ScSe(100) [Fm-3m]/CaS(100) [Fm-3m] stack / ML-r2SCAN+rVV10 with HSE06 band edges (remark: this method failed a lab check) / n-type barrier height 0.43 eV
Cmcm Pd3Te2(010) on Pnma PbBr2(001) / ML-r2SCAN+rVV10 with HSE06 band edges (remark: this method failed a lab check) / n-type barrier height 1.26 eV
Ni3Sn4(100) [C2/m]/Mg2Ge(111) [Fm-3m] stack / ML-r2SCAN+rVV10 with HSE06 band edges (remark: this method failed a lab check) / n-type barrier height 0.17 eV
Ag(111) [Fm-3m]/SrGd2O4(100) [Pnma] stack / ML-r2SCAN+rVV10 with HSE06 band edges (remark: this method failed a lab check; 4f levels left out) / n-type barrier height 3.07 eV